Estimates for ideal, clean interfaces

1. orthorhombic NiGe(001) on a cementite-type Cr₃C(001) substrate: estimated r²SCAN+rVV10 work of separation 4.74 J/m²
2. Pnma PdSi(011) on Fd-3m ZrMo2(100): estimated r²SCAN+rVV10 work of separation 4.36 J/m²
3. CoAl(110)/rock salt-structured KCl(110): estimated r²SCAN+rVV10 (remark: this method failed a lab check: a work of adhesion's change between two substrates) work of separation 0.38 J/m²
4. orthorhombic Sc₂Te₃(001) on a cubic GaAs(110) substrate: estimated r²SCAN+rVV10 work of separation 1.03 J/m²
5. hexagonal ZrB₂(112̄0) on a tetragonal Hf₂Ge(112) substrate: estimated r²SCAN+rVV10 work of separation 4.23 J/m²
6. hexagonal Ti(0001) on a vacancy-ordered double perovskite Cs₂ZrCl₆(100) substrate: estimated r²SCAN+rVV10 (remark: this method failed a lab check: work of separation) work of separation 0.35 J/m²
7. Fd-3m Fe3O4(100) on Fm-3m ScSe(100): estimated r²SCAN+rVV10 work of separation 1.77 J/m²
8. α-Al(110) on a tetragonal FeGa₃(001) substrate: estimated r²SCAN+rVV10 (remark: this method failed a lab check: work of separation) work of separation 2.2 J/m²
9. cubic GaSb(110) on a cubic C(111) substrate: estimated r²SCAN+rVV10 work of separation 2.86 J/m²
10. hexagonal Tm(0001) on a hexagonal PtSn(101̄0) substrate: estimated r²SCAN+rVV10 work of separation 3.21 J/m²
11. cubic TiW(110) [bcc (110)] on a hexagonal Hf(101̄0) substrate: estimated r²SCAN+rVV10 work of separation 4.09 J/m²
12. hexagonal Hf₂S(0001) on a zircon-type HfSiO₄(100) substrate: estimated r²SCAN+rVV10 (remark: this method failed a lab check: work of separation) work of separation 1.98 J/m²
13. orthorhombic V₂C(110) on a cubic YbHg(110) substrate: estimated r²SCAN+rVV10 work of separation 2.66 J/m²
14. α-Ga(111) on a rhombohedral Sb₂Te₂Se(0001) substrate: estimated r²SCAN+rVV10 (remark: this method failed a lab check: work of separation) work of separation 0.5 J/m²
15. Ag(001)/thortveitite-structured Sc₂Si₂O₇(110): estimated r²SCAN+rVV10 (remark: this method failed a lab check: a work of adhesion's change between two substrates) work of separation 0.58 J/m²
16. Cmcm TiSi2(001) on Fm-3m KI(100): estimated r²SCAN+rVV10 (remark: this method failed a lab check: work of separation) work of separation 0.3 J/m²
17. orthorhombic PtO₂(100) on a hexagonal AcCl₃(101̄0) substrate: estimated r²SCAN+rVV10 work of separation 1.17 J/m²
18. body-centered cubic Nb(110) on an orthorhombic RuGa₂(111) substrate: estimated r²SCAN+rVV10 (remark: this method failed a lab check: work of separation) work of separation 3.26 J/m²
19. orthorhombic NiGe(011) on an orthorhombic Cu₃Sn(001) substrate: estimated r²SCAN+rVV10 work of separation 2.09 J/m²
20. cubic FeNi₃(100) on a cubic C(100) substrate: estimated r²SCAN+rVV10 (remark: this method failed a lab check: work of separation) work of separation 6.97 J/m²
21. Cmcm InPO4(011) on F-43m ZnS(100): estimated r²SCAN+rVV10 work of separation 1.44 J/m²
22. face-centered cubic Ag(110) on a tetragonal NbAs(001) substrate: estimated r²SCAN+rVV10 work of separation 2.72 J/m²
23. cubic Ir(111) on an orthorhombic Ge₂ON₂(110) substrate: estimated r²SCAN+rVV10 (remark: this method failed a lab check: work of separation) work of separation 2.17 J/m²
24. MAX-phase V₂GaC(0001) on a SnSe(100) [Pnma] substrate: estimated r²SCAN+rVV10 (remark: this method failed a lab check: work of separation) work of separation 2.56 J/m²
25. Li(110)/thortveitite-structured Sc₂Si₂O₇(110): estimated r²SCAN+rVV10 (remark: this method failed a lab check: a work of adhesion's change between two substrates) work of separation 1.08 J/m²
26. Os(0001)/anti-CdI2-structured Nb₂C(011̄1): estimated r²SCAN+rVV10 (remark: this method has passed no lab check, and failed one on pairs that react) work of separation 4.8 J/m²
27. fcc Cu(100) on a rhombohedral CaSnF₆(112̄0) substrate: estimated r²SCAN+rVV10 (remark: this method failed a lab check: work of separation) work of separation 0.64 J/m²
28. monoclinic GdNbO₄(010) on an orthorhombic AgCuS(001) substrate: estimated r²SCAN+rVV10 work of separation 0.59 J/m²
29. hexagonal ScB₂(112̄0) on a tetragonal BiOI(001) substrate: estimated r²SCAN+rVV10 (remark: this method failed a lab check: work of separation) work of separation 0.53 J/m²
30. tetragonal Mn₂Au(001) on a tetragonal Tb₂O₂Te(101) substrate: estimated r²SCAN+rVV10 (remark: this method failed a lab check: work of separation) work of separation 1.66 J/m²
31. hexagonal SrCuAs(101̄0) on a cubic CdS(100) substrate: estimated r²SCAN+rVV10 work of separation 0.96 J/m²
32. I4/mmm MoSi2(101) on Fm-3m Ag(100): estimated r²SCAN+rVV10 work of separation 2.38 J/m²